Estimates, from a fitted model

# ML-estimated formation enthalpy [eV per atom]; ML-estimated volume per atom [Å³]; ML-estimated shear modulus [GPa]
K₃AsS₄ (potassium thioarsenate) | -1.04 28.0 6.8
Tb2SmBr9 | -2.21 31.1 11.1
AlLiAsH₉ | -0.03 11.80 8.3
Nd2TeSe2 (P-3m1) | -2.05 30.3 25.5
Ta₂Ba₂O₇ | -3.31 14.54 64
PrCs₅Te₂S₂ | -1.49 43.9 7.2
PbSi₄ | 0.14 22.9 40.5
Co₃Bi | 0.15 14.10 43.1
Cd3AsBr3 (Pnma) | -0.76 29.9 11.9
CaNi₂O₃ | -1.90 10.85 73
GeTm₂Te₄ | -1.07 30.6 23.4
FeSeO₃ | -1.21 12.93 32.8
Be₁.₆Bi₀.₄O (Pn3̄m) | -1.67 11.46 54
PdP₃ (palladium triphosphide) | -0.33 16.98 57
Cd₃Tl₂Br₈ | -1.03 30.6 8.3
NiSiF₆ (nickel fluorosilicate) | -2.97 11.08 43.3
CdKPH₁₂O₁₀ | -1.37 9.64 13.1
CsTeO₃ | -1.48 17.32 32.4
CeAs2H2CO6 | -1.73 13.22 21.7
TlKS2 (I-42d) | -0.75 27.0 12.8
MnBaSe₂O₆ | -1.81 15.90 21.0
TlY₃ | -0.37 28.8 27.9
TcTe₂ (technetium ditelluride) | -0.24 25.1 24.6
ScClO | -3.34 17.89 28.0
Ho(ClO3)3 | -0.72 14.55 14.3
BRh | -0.43 9.87 111
Sn₂Er₂Se₇ | -1.15 26.0 22.8
Bi₃La₂F₁₅ | -3.18 14.25 28.6
TiNi2 (P63/mmc) | -0.37 12.41 81
ZrFe | -0.19 16.30 65
CoNb | -0.18 14.12 81
Cs₃N | -0.11 43.8 3.83